Every entry in this file is a machine-learned estimate of what the listed functional would return, not a calculated or measured result. Some random noise has been added.

The estimated HSE06 number for the binding energy (positive if they attract) (between neutral defects) of the Te_C–Nb_Si complex in 4H-SiC is about 1.4 eV.
Within estimated HSE06, the binding energy Eb (neutral defects, positive = bound) for interstitial N next to interstitial Zr in ZnTe (F-43m) comes to 3.7 eV.
Estimated binding energy of the complex (energy cost of separating the pair) for neutral pair from neutral constituents for the sodium interstitial next to a phosphorus substitutional on oxygen (Na_i–P_O) in ZrSiO4 (zirconium silicate) (I41/amd) (estimated HSE06): 3.7 eV.
Note that the estimated HSE06 pair binding energy for neutral pair from neutral constituents (isolated defects minus complex) for the $\mathrm{N_{O}}$-$\mathrm{Bi_{Sn}}$ complex in rutile stannic oxide is about 2.54 eV.
For the Te_O–Mn_Ge pair in α-quartz GeO2 (P3121, trigonal), estimated HSE06 gives the binding energy E_b (neutral defects, positive means attraction) as 1.2 eV.
For the binding energy of the complex (> 0 is attractive) for neutral pair from neutral constituents of a S interstitial paired with a Hf interstitial (Sᵢ–Hfᵢ) in tetragonal tin monoxide, estimated HSE06 yields about 0.88 eV.
The value we adopt for the estimated HSE06 E_bind (neutral pair from neutral constituents, positive = bound) of Y on In's site next to interstitial S in bixbyite In2O3 (Ia-3) is 0.1 eV.
The estimated HSE06 data give the binding energy of the complex (positive if bound) for neutral pair from neutral constituents for a pair made of substitutional Ag on the Ce site and an interstitial F atom in ceria (CeO2) (#225) as 0.28 eV.
At the estimated HSE06 level, the binding energy of the complex for neutral defects (> 0 is attractive) for the complex formed by an interstitial fluorine atom and an interstitial oxygen atom in AlAs is about 1.2 eV.
In estimated HSE06, the binding energy Eb (energy released on pairing) for neutral pair from neutral constituents associated with the Br_Se-C_Se complex in zinc blende ZnSe (#216) is about 1.94 eV.
Using estimated HSE06, we find that the pairing energy for neutral defects (positive = bound) for a nitrogen–antimony defect pair (N_Se–Sb_Se) in 2H-tungsten(IV) selenide (#194) is about 0.3 eV.
The estimated HSE06 prediction for the binding energy Eb (neutral defects, energy released on pairing) of the Nb_Ga-Ru_i associate in zinc-blende gallium antimonide is about 2.49 eV.
For Hf_Zn-Cl_i in cubic zinc monoselenide, the estimated HSE06 binding energy (positive if they attract) (between neutral defects) is 3.8 eV.
Here the defect-defect binding energy for a complex of substitutional Ni on the Mo site and Zn on the Mo sublattice at nearest-neighbour separation in single-layer MoSe$_{2}$ (remark: all defects neutral) is given by estimated HSE06 as 0.6 eV.
The estimated HSE06 prediction for the binding energy Eb (energy released on pairing) for neutral defects of interstitial F next to interstitial Fe in HfO2 (Pca21) is 4.6 eV.
If estimated HSE06 is used for Re on Cd's site next to interstitial vanadium in zinc-blende CdTe (F-43m), the resulting E_bind for neutral defects (positive if bound) is about 2.54 eV.
